Predictions of a model fitted to DFT for materials that may not exist

When the rubidium zinc hafnium oxide Rb₂ZnHf₂O₆ [C2/m] is calculated with ML-r2SCAN, the estimated energy band gap is 4.38 eV.
When Rb₃Gd₃Y₈In₁₀O₃₃ [Pna2₁] is calculated with ML-r2SCAN, the effective mass of electrons is 0.44 m0.
When the (100) facet of calcium lanthanum oxide CaLa₂O₄ [I4̄2d] is calculated with ML-r2SCAN, the surface energy is 0.98 J m⁻².
When the (010) facet of yttrium titanium manganese silicide Y₂TiMnSi₂ [Cm] is calculated with ML-r2SCAN, the vacuum work function is 3.48 eV.
When the (111) surface of MoNi6In [P4/mmm] is calculated with ML-r2SCAN, the vacuum work function is 4.56 eV.
We ran ML-r2SCAN+rVV10 on C₁₀H₈I₂Cu₂N₂ [P2₁] and found that its valence-band hole effective mass is 5.2 m0.
When amorphous In58Mg37Fe5 oxide is calculated with ML-r2SCAN+rVV10 (remark: a learned potential made the glass), the Young's modulus E is 114 GPa.
When Tm2Al6ZnAg2Rh [P-62m] is calculated with ML-r2SCAN, the plasma frequency ω_p is 4.14 eV.
When the Zr (0001)/Pt₂Si (112) (ThH2 structure) interface is calculated with ML-r2SCAN+rVV10 (remark: this method failed a lab check), the work of separation is 4.28 J m⁻².
We ran ML-TASK on GeSiP2 [Cm] and found that its estimated energy band gap is 1.31 eV.
We ran ML-r2SCAN+rVV10 on Ge₄As₂Te₇ (0001) (R3̄m)/Ge (111) (Fd3̄m) (remark: this method failed a lab check) and found that its work of separation is 0.84 J m⁻².
When the CuPd (110)/Nb₂O₅ (110) (B-type pentoxide structure) interface is calculated with ML-r2SCAN+rVV10 with HSE06 band edges, the n-type Schottky barrier height is 1.41 eV.